Predictions of a model fitted to DFT for real and hypothetical materials (not first-principles results):

[ML-r2SCAN+rVV10 with HSE06 band edges] Tl(10-10)/1L-WSSe (Se side down) contact (remark: this method failed a lab check): n-type Schottky barrier = 0.59 eV